Machine-learning estimates, not calculations

- ordered Hf0.5Zr0.5O2 [Pc], S_O–Si_Hf pair, long-range-ordered alloy: ML-predicted hybrid DFT (HSE06) (remark: shallow levels aren't counted) (6+/4+) CTL above the VBM 1.12 eV